Within ML-HSE06, GeSiSb₂As₂ (Pnma) is found to have an energy of formation of 0.00 eV per atom.

Within ML-r2SCAN, LiNb₂VMo₄Sb₃S (P-42m) is found to have an energy of formation of -0.38 eV per atom.